Machine-learning estimates, not calculations

[estimated DFT-HSE06] monoclinic HfO2 (P2_1/c, no. 14), Hf-site W complexed with a vanadium interstitial: binding energy E_b (Fermi level at the conduction band minimum, > 0 is attractive) = 0.89 eV